These calculated values have been blurred a little, so none is exact

Compound	Space group	Case	Theory	Remark	(5−/6−) charge transition level above the VBM [eV]
hafnium oxide	Pca21	nearest-neighbor Ta_Hf–Sr_Hf pair	approximate HSE	some electrons of Sr_Hf–Ta_Hf(-5) may be the host's own; Sr_Hf–Ta_Hf(-5) may not be converged; some electrons of Sr_Hf–Ta_Hf(-6) may be the host's own; Sr_Hf–Ta_Hf(-6) may not be converged	5.81